Estimates, from a fitted model

Columns: ML-estimated linear thermal expansion coefficient [ppm/K]; ML-estimated Debye temperature θ_D [K]; ML-estimated thermal conductivity [W/(m K)]; ML-estimated rigidity [gigapascals]
zirconium scandium oxide (Zr₀.₉Sc₀.₁O₁.₉₀₀₉) 8, 570, 3.44, 87
Pb₃V₂(SeO₄)₄ 16, 270, 1.03, 24.0
Li3Fe2V3O12 10, 530, 3.50, 47.1
Sr5Ru2F18 15, 330, 1.38, 26.3
LiFe₁₂Co₃Pb intermetallic 12, 360, 21.7, 63
manganese indium cobalt nitride (Mn₀.₂In₀.₁₅₉Co₁.₈N₀.₇₂₁) 11, 390, 5.6, 80
zirconium zinc indium nitride (ZrZnInN₃) 6.7, 430, 5.0, 75
Fe₀.₁₈Rh₁.₈₂ intermetallic 9, 440, 60, 135